crystal; symmetry; system; functional; remark; result
rhombohedral YPdAu4(11-20) surface; R3m; -; ML-r2SCAN; -; surface energy per unit area 1.07 J m-2
trigonal Ti8C3Sb2N3; P-3m1; -; ML-r2SCAN; -; bulk elastic modulus 192 GPa
tetragonal VSnPd3; P4/mmm; neutral palladium-site vacancy, Pd-rich limit; ML-r2SCAN; -; E_f 1.21 eV
TiGa2Si2Ir7; P4/mmm; neutral Ir vacancy, Ir-rich; ML-r2SCAN; -; E_f 0.62 eV
orthorhombic Ga4Te3; Pnnm; -; ML-r2SCAN+rVV10; -; isotopically pure average lattice thermal conductivity at 300 K (r2SCAN, BTE) 1.10 W/(m K)
FLi3Te6; P-31m; -; ML-HSE06; -; estimated VBM–CBM gap 0.00 eV
tetragonal NbPd3(101)/λ-LaBO3(101); -; -; ML-r2SCAN+rVV10; this method failed a lab check; work of separation 1.68 J m-2
hexagonal YOWOs3; P63mc; -; ML-r2SCAN; -; shear modulus μ 90 GPa
amorphous La46Co29Ti25 oxide; -; -; ML-r2SCAN; a learned potential made the glass; static dielectric constant ε0 21.8
SiCN:H glass (8 at.% Si, 72 at.% C, 9 at.% N and 11 at.% H, 2.224 g/cm3); -; -; ML-r2SCAN+rVV10; a learned potential made the glass; E_form 0.27 eV/atom
GeAsTeSe glass (atomic ratio Ge:As:Te:Se = 24:12:26:38); -; -; ML-HSE06; a learned potential made the glass; estimated band gap excluding tail states 1.73 eV
tetragonal Ca3AgAu2; P4/mmm; -; ML-r2SCAN; -; ωp 6.22 eV
titanium disulfide/ML WSSe (Se side down); -; -; ML-r2SCAN+rVV10; -; unrelaxed work of adhesion 0.30 J m-2
Hf3Y on amorphous SiO2; -; -; ML-r2SCAN; a learned potential made the glass; unrelaxed W_sep 3.16 J m-2
hexagonal Ti4Ag2Pb; P63/mmc; -; ML-r2SCAN; -; ωp 2.32 eV
cubic silver phosphate (110) on top of orthorhombic lead zirconate (001); -; -; ML-r2SCAN+rVV10 with HSE06 band edges; -; Ev(Ag3PO4) - Ev(PbZrO3) -0.21 eV